Surrogate-model predictions

{"formula": "Pm-3m Fe4N(100) on C2/m NbTe2(20-1)", "xc": "ML-predicted r²SCAN+rVV10", "work per unit area to separate the interface into two free surfaces [J/m²]": 1.83}
{"formula": "CsAu (100) [Pm-3m] on top of KLaS2 (10-14) [R-3m]", "xc": "ML-predicted r²SCAN+rVV10", "work per unit area to separate the interface into two free surfaces [J/m²]": 0.4}
{"formula": "RbCl (100) [Fm-3m] on top of Cs2PbCl6 (100) [Fm-3m]", "xc": "ML-predicted r²SCAN+rVV10", "work per unit area to separate the interface into two free surfaces [J/m²]": 0.15}
{"formula": "Cu (111) [Fm-3m] on top of K2PtCl4 (111) [P4/mmm]", "xc": "ML-predicted r²SCAN+rVV10", "remark": "this method failed a lab check: work of separation", "work per unit area to separate the interface into two free surfaces [J/m²]": 0.42}
{"formula": "SrRuO3 (100) [Pnma] on top of PbTe (110) [Fm-3m]", "xc": "ML-predicted r²SCAN+rVV10", "remark": "this method failed a lab check: work of separation", "work per unit area to separate the interface into two free surfaces [J/m²]": 0.87}
{"formula": "FeRh (100) [Pm-3m] on top of YRh2 (100) [Fd-3m]", "xc": "ML-predicted r²SCAN+rVV10", "work per unit area to separate the interface into two free surfaces [J/m²]": 3.99}
{"formula": "BaSnO3 (100) [Pm-3m] on top of MgRh2O4 (100) [Fd-3m]", "xc": "ML-predicted r²SCAN+rVV10", "work per unit area to separate the interface into two free surfaces [J/m²]": 2.46}
{"formula": "Nb3B4 (001) [Immm] on top of Sr3SnO (100) [Pm-3m]", "xc": "ML-predicted r²SCAN+rVV10", "work per unit area to separate the interface into two free surfaces [J/m²]": 1.98}
{"formula": "Sc (0001)/CaMoO4 (001) (scheelite structure) interface", "xc": "ML-predicted r²SCAN+rVV10", "remark": "this method failed a lab check: a work of adhesion's change between two substrates", "reversible work per unit area to separate the interface into two free surfaces [J/m²]": 3.3}
{"formula": "Al4CO4 (110) [Cmc2_1] on top of MgWO4 (010) [P2/c]", "xc": "ML-predicted r²SCAN+rVV10", "work per unit area to separate the interface into two free surfaces [J/m²]": 1.43}
{"formula": "CoSn (10-10) [P6/mmm] on top of LaOF (001) [P4/nmm]", "xc": "ML-predicted r²SCAN+rVV10", "remark": "this method failed a lab check: work of separation", "work per unit area to separate the interface into two free surfaces [J/m²]": 1.02}
{"formula": "PbTiO3 (100) [Pm-3m] on top of BaTiO3 (010) [Amm2]", "xc": "ML-predicted r²SCAN+rVV10", "work per unit area to separate the interface into two free surfaces [J/m²]": 1.45}
{"formula": "P-3m1 Tm2O2S(0001) on I4/mmm Bi2O2Se(101)", "xc": "ML-predicted r²SCAN+rVV10", "work per unit area to separate the interface into two free surfaces [J/m²]": 0.63}
{"formula": "V (110) [Im-3m] on top of TiGe2 (001) [Fddd]", "xc": "ML-predicted r²SCAN+rVV10", "work per unit area to separate the interface into two free surfaces [J/m²]": 4.62}
{"formula": "P63/mmc MoS2(0001) on Pnma SrTa2O6(100)", "xc": "ML-predicted r²SCAN+rVV10", "work per unit area to separate the interface into two free surfaces [J/m²]": 0.34}
{"formula": "P63/mmc Ru(10-10) on I4/mmm TiH2(101)", "xc": "ML-predicted r²SCAN+rVV10", "work per unit area to separate the interface into two free surfaces [J/m²]": 4.13}
{"formula": "Ti3O (10-10) [P-31c] on top of CaSb2O6 (11-20) [P-31m]", "xc": "ML-predicted r²SCAN+rVV10", "remark": "this method failed a lab check: work of separation", "work per unit area to separate the interface into two free surfaces [J/m²]": 4.84}
{"formula": "TiC (100) [Fm-3m] on top of NdHg (100) [Pm-3m]", "xc": "ML-predicted r²SCAN+rVV10", "work per unit area to separate the interface into two free surfaces [J/m²]": 2.29}
{"formula": "Fm-3m HfN(100) on F-43m NbRuSb(100)", "xc": "ML-predicted r²SCAN+rVV10", "remark": "this method failed a lab check: work of separation", "work per unit area to separate the interface into two free surfaces [J/m²]": 2.79}
{"formula": "NbC (100) [Fm-3m] on top of NaF (100) [Fm-3m]", "xc": "ML-predicted r²SCAN+rVV10", "remark": "this method failed a lab check: work of separation", "work per unit area to separate the interface into two free surfaces [J/m²]": 1.03}
{"formula": "Ti2N (110) [P4_2/mnm] on top of Fe3Al (100) [Fm-3m]", "xc": "ML-predicted r²SCAN+rVV10", "work per unit area to separate the interface into two free surfaces [J/m²]": 4.52}
{"formula": "P63/mmc Tb(0001) on Pm-3m NdCd(111)", "xc": "ML-predicted r²SCAN+rVV10", "work per unit area to separate the interface into two free surfaces [J/m²]": 2.34}
{"formula": "LaMg2 (111) [Fd-3m] on top of SrHg (111) [Pm-3m]", "xc": "ML-predicted r²SCAN+rVV10", "work per unit area to separate the interface into two free surfaces [J/m²]": 1.55}
{"formula": "CuPd(110) on Sn-ended CaSnO3(010) (orthorhombic perovskite structure)", "xc": "ML-predicted r²SCAN+rVV10", "remark": "this method failed a lab check: a work of adhesion's change between two substrates", "reversible work per unit area to separate the interface into two free surfaces [J/m²]": 1.74}